{"compound": "TmAu3Si2", "space_group": "C2/m", "system": "(11-3) surface", "method": "ML-RPBE", "ΔE_H (RPBE) [eV]": -0.12}
{"compound": "tetragonal Sr₂Sc₈P₅Al₃", "space_group": "#139", "method": "ML-DFT (PBEsol)", "estimated Eg [eV]": 0.00}
{"compound": "RuO₂ (110)/WSi₂N₄ monolayer contact", "method": "ML-r2SCAN+rVV10 with HSE06 band edges", "remark": "this method failed a lab check", "Ec − EF at the interface [eV]": 2.06}
{"compound": "rhombohedral Ra₃In₂(HPO₃)₆", "space_group": "#148", "method": "ML-r2SCAN meta-GGA", "E_f [eV per atom]": -2.16}
{"compound": "Ba3IrO5", "space_group": "Immm", "system": "O migration by the vacancy mechanism, path: the easiest", "method": "ML-r2SCAN on a learned potential's paths", "diffusion energy barrier [eV]": 1.60}
{"compound": "In6AsN5", "space_group": "P3m1", "method": "ML-r2SCAN+rVV10", "B0 [GPa]": 118}
{"compound": "NaSc7NbGaSi8", "space_group": "Cmcm", "method": "ML-r2SCAN meta-GGA", "estimated Eg [eV]": 0.00}
{"compound": "hexagonal Na₂Mg₂AuCo₃", "space_group": "#194", "method": "ML-r2SCAN+rVV10", "B0 [GPa]": 50.3}
{"compound": "amorphous La56K23Ge21 oxide", "method": "ML-r2SCAN meta-GGA", "remark": "a learned potential made the glass", "static dielectric constant": 17.8}
{"compound": "Ru in Ir at 550 K", "method": "ML-r2SCAN meta-GGA", "grain-boundary segregation free energy ΔG_seg [eV]": -0.08}
{"compound": "Sc4In2Sn6O21", "space_group": "R-3", "method": "ML-HSE06 hybrid DFT", "estimated Eg [eV]": 4.30}
{"compound": "B16C15N15", "space_group": "R3m", "system": "(11-20) surface", "method": "ML-r2SCAN+rVV10", "VBM depth below vacuum [eV]": 5.44}